Estimates for ideal, clean interfaces

ML-predicted r2SCAN+rVV10 predicts that a cubic Ge (100)/cubic CsPbBr$_{3}$ (110) stack has an ideal work of separation of 0.52 J/m2.